Surrogate-model predictions for real and hypothetical materials.

Compound, Theory, Mass density (ρ) [g/cc]
amorphous Al60As22Y18 oxide, an ML model of a learned potential, 3.6
a-Ta20.1Si11.3O60.4N8.2, an ML model of a learned potential, 5.4
"amorphous arsenic-selenium-sulfur (22 at.% As, 15 at.% Se and 63 at.% S)", an ML model of a learned potential, 2.9
amorphous germanium-arsenic (13 at.% Ge and 87 at.% As), an ML model of a learned potential, 4.6
amorphous silicon-selenium (35 at.% Si and 65 at.% Se), an ML model of a learned potential, 3.0
a-Si22.5Mg20O42.6N15, an ML model of a learned potential, 2.8
a-La16.8Al11.6Si4.5Ta4.5O62.7, an ML model of a learned potential, 5.3
"amorphous gallium-germanium-silicon-selenium (7 at.% Ga, 21 at.% Ge, 8 at.% Si and 64 at.% Se)", an ML model of a learned potential, 4.0